Estimates for ideal, clean interfaces

Compound & Method & Remark & Work of separation [J/m²] \\
\hline
tetragonal Ba$_2$HfS$_4$(001) on a cubic BaO(100) substrate & ML-r2SCAN+rVV10 & - & 0.47 \\
tetragonal Hf$_5$Te$_4$(100) on a rock-salt HgPo(110) substrate & ML-r2SCAN+rVV10 & - & 1.16 \\
cubic YPt$_3$(110) on a tetragonal HgCdTe$_2$(100) [zincblende (110)] substrate & ML-r2SCAN+rVV10 & this method failed a lab check: work of separation & 2 \\
NiAs-type RhTe(10$\bar{1}$0) on a tetragonal Ba$_2$PbO$_4$(001) substrate & ML-r2SCAN+rVV10 & this method failed a lab check: work of separation & 0.52 \\
Pm-3m LaZn(100) on Fm-3m NdSe(100) & ML-r2SCAN+rVV10 & - & 1.32 \\
orthorhombic Hf$_3$AlN(001) on a cubic LaSn$_3$(111) substrate & ML-r2SCAN+rVV10 & - & 2.39 \\
perovskite CaSnO$_3$(001) on a cubic RbCaF$_3$(110) substrate & ML-r2SCAN+rVV10 & - & 1.14 \\
cubic TmAu(100) on a cubic Laves phase YNi$_2$(100) substrate & ML-r2SCAN+rVV10 & - & 3.21 \\
cubic RuAl(100) on a tetragonal Ti$_5$Se$_4$(100) substrate & ML-r2SCAN+rVV10 & - & 3.73 \\
chalcopyrite-type CuPN$_2$(101) on a cubic PbTe(100) substrate & ML-r2SCAN+rVV10 & - & 1.42 \\
cubic NaBr(100) on an orthorhombic ScAlN$_2$(110) [wurtzite (10-10)] substrate & ML-r2SCAN+rVV10 & - & 0.6 \\
TaN(10$\bar{1}$0) (P$\bar{6}$m2) on a tetragonal XeF$_2$(101) substrate & ML-r2SCAN+rVV10 & this method failed a lab check: work of separation & 1.4 \\
L21 Co$_2$FeAl(100) on a monoclinic NbSb$_2$(001) substrate & ML-r2SCAN+rVV10 & - & 3.8 \\
face-centered cubic Ag(111) on a trigonal SiTe$_2$(10$\bar{1}$0) substrate & ML-r2SCAN+rVV10 & - & 0.91 \\
fluorite-type NiSi$_2$(111) on a rhombohedral Ge$_4$As$_2$Te$_7$(0001) substrate & ML-r2SCAN+rVV10 & this method failed a lab check: work of separation & 0.54 \\
I4/mmm WSi2(110) on Pm-3m AuZn(111) & ML-r2SCAN+rVV10 & - & 2.72 \\
cubic Ca(100) on a tetragonal Cu$_2$CdSnS$_4$(001) substrate & ML-r2SCAN+rVV10 & this method failed a lab check: work of separation & 3.88 \\
monoclinic Nb$_2$Se$_3$(10$\bar{1}$) on a scheelite CaWO$_4$(001) substrate & ML-r2SCAN+rVV10 & this method failed a lab check: work of separation & 0.41 \\
I4/mmm HfH2(112) on I4/mmm Pt2Si(101) & ML-r2SCAN+rVV10 & - & 2.71 \\
tetragonal CuAl$_2$(211) on an orthorhombic YCuS$_2$(100) substrate & ML-r2SCAN+rVV10 & this method failed a lab check: work of separation & 0.94 \\
fcc Au(111) on a tetragonal Si$_3$Ge(112) [diamond structure (110)] substrate & ML-r2SCAN+rVV10 & this method failed a lab check: work of separation & 2.34 \\
orthorhombic Co$_2$Si(100) on a cubic RbCl(110) substrate & ML-r2SCAN+rVV10 & this method failed a lab check: work of separation & 0.61 \\
tetragonal Zr$_3$Ge(100) on a rhombohedral LaCuO$_3$(01$\bar{1}$2) substrate & ML-r2SCAN+rVV10 & - & 7.55 \\
P63/mmc Ti(10-10) on I41/a BaWO4(001) & ML-r2SCAN+rVV10 & this method failed a lab check: work of separation & 1.84 \\
Pnma CaTiO3(010) on R-3m Bi2Te3(0001) & ML-r2SCAN+rVV10 & - & 0.37 \\
fcc Au(111) on a kagome CoSn(10$\bar{1}$0) substrate & ML-r2SCAN+rVV10 & - & 2.62 \\
cubic YIr$_2$(100) on a tetragonal Ba$_3$TiS$_5$(001) substrate & ML-r2SCAN+rVV10 & this method failed a lab check: work of separation & 1.31 \\
cubic SrTl(110) on a tetragonal Ba$_2$Nb$_5$O$_9$(001) substrate & ML-r2SCAN+rVV10 & - & 1.13 \\
rutile RuO$_2$(100) on a monoclinic Cu$_2$SiSe$_3$(010) substrate & ML-r2SCAN+rVV10 & this method failed a lab check: work of separation & 1.3 \\
tetragonal TmOI(001) on an orthorhombic Rb$_2$Se$_3$(010) substrate & ML-r2SCAN+rVV10 & - & 0.29 \\
R-3m Bi(01-12) on P-3m1 SrMg2Bi2(10-11) & ML-r2SCAN+rVV10 & this method failed a lab check: work of separation & 0.48 \\
P63/mmc NbSe2(0001) on P21/m TaSe3(10-1) & ML-r2SCAN+rVV10 & - & 0.26 \\